Neural-network predictions for materials that may not exist

ML-r2SCAN+rVV10 run on glassy titanium germanium tantalum oxide (Ge/(Ti+Ge+Ta) = 0.28, Ta/(Ti+Ge+Ta) = 0.19) (remark: a learned potential made the glass) finished: modulus of elasticity = 90 GPa
ML-r2SCAN+rVV10 run on amorphous Al73La23Hf4 oxynitride with 70% N (remark: a learned potential made the glass) finished: modulus of elasticity = 149 GPa
ML-DFT (r2SCAN) run on melt-quenched amorphous Ti-Co-B (36 at.% Co and 13 at.% B, balance Ti) (remark: a learned potential made the glass; the modulus is about 15% above a fully relaxed glass's) finished: modulus of elasticity = 132 GPa
ML-r2SCAN+rVV10 run on glassy silicon aluminum sodium boron oxide (Al/(Si+Al+Na+B) = 0.17, Na/(Si+Al+Na+B) = 0.16, B/(Si+Al+Na+B) = 0.06) (remark: a learned potential made the glass) finished: modulus of elasticity = 60 GPa